V3Pd deposited on silicon(111), with Sb segregated at the interface by ML-r2SCAN with HSE06 band edges (remark: this method failed a lab check) -> electron barrier 0.37 eV